BaGe$_{2}$Te$_{3}$ (R-3c) by ML-r2SCAN+rVV10 → hole mass 0.59 m_e
Tl2WO6 (P42/mnm) by ML-r2SCAN → hole mass 1.88 m_e
CdV$_{2}$(P$_{2}$N$_{7}$)$_{2}$ (P-1) by ML-r2SCAN+U → hole mass 3.00 m_e
MgHgS2 (Cm) by ML-r2SCAN+rVV10 → hole mass 0.95 m_e
RbPbIBr2 (P4/mbm) by ML-r2SCAN+rVV10 → hole mass 0.264 m_e
C$_{10}$H$_{10}$BiN$_{11}$ (Cmc2$_{1}$) by ML-r2SCAN+rVV10 → hole mass 6.4 m_e
Ca$_{4}$HfZrSiO$_{10}$ (P1) by ML-r2SCAN → hole mass 3.7 m_e
Tl4Bi2WO12 (C2) by ML-HSE06 → hole mass 1.96 m_e
Cd$_{4}$InGaO$_{7}$ (P6$_{3}$/mmc) by ML-r2SCAN → hole mass 2.85 m_e
C$_{2}$H$_{8}$FN$_{4}$O$_{4}$Sb (Cc) by ML-r2SCAN+rVV10 → hole mass 7.9 m_e
CuGeF$_{6}$ (I4/mmm) by ML-r2SCAN → hole mass 3.8 m_e
SrZnW$_{2}$O$_{8}$ (P-3m1) by ML-r2SCAN → hole mass 2.68 m_e